| Formula | Symmetry | Functional | Result |
|---|---|---|---|
| HgIn2Te4 | I-4 | ML-r2SCAN+rVV10 | zero-point energy 18.4 meV atom⁻¹ |
| AuGe2SbSr | I-4m2, #119 | ML-DFT (r2SCAN) | hyperbolic spectral bandwidth Δ(ħω) 0.000 eV |
| La6NSi2 | P21/c, #14 | ML-DFT (r2SCAN) | Debye temperature 212 K |
| CoLaSc2SnY2 | P-3m1, #164 | ML-DFT (r2SCAN) | absorptive part of the interband relative permittivity at 5 eV 6.40 |
| AgAu2Zn | I4/mmm, #139 | ML-DFT (r2SCAN) | D_calc 14.4 g/cc |
| CoHY2 | Cmcm, #63 | ML-DFT (r2SCAN) | N(EF) 0.464 per eV per atom |
| O16Sn7Ti | P1, #1 | ML-DFT (r2SCAN) | vib. free energy (50 K) 71.2 meV atom⁻¹ |
| La4Pd5Sr | P4/mmm, #123 | ML-DFT (r2SCAN) | imaginary part of the dielectric constant at a wavelength of 633 nm 17.5 |